A fitted model's guesses (not calculations).

1. UMn6S5Br8 (space group C2/m): ML-r²SCAN+rVV10 cell volume per atom 24.3 Å3/atom
2. CaGeTe2 (space group R3m), at 300 K: ML-r²SCAN+rVV10 lattice component of thermal diffusivity 1.47 mm²/s
3. Rh3NiSi4 (space group P4/mmm): ML-r2SCAN optical dielectric constant (imaginary part, 633 nm) 16.2
4. AgCrN2S6 (space group C2/c): ML-r²SCAN+rVV10 shifted to the HSE06 gap real refractive index (589 nm) 2.80